Q: What does ML-DFT-r2SCAN give for a neutral F vacancy defect in CuWO3F2 [#11] (under fluorine-rich conditions)?
A: The formation enthalpy is 3.65 eV.

Task: estimate the ML-r2SCAN+rVV10 result for a neutral Sb vacancy defect in ZnAl2GeSb4 [#17] (under antimony-rich conditions).
Answer: formation enthalpy 2.80 eV

Task: estimate the ML-DFT-r2SCAN result for a neutral Ga vacancy defect in Mn4GaAl3 intermetallic [#47] (under gallium-rich conditions).
Answer: formation enthalpy 2.12 eV

Task: estimate the ML-DFT-r2SCAN result for a neutral S vacancy in AgCrS2 [R3m] (S-rich).
Answer: formation enthalpy 2.42 eV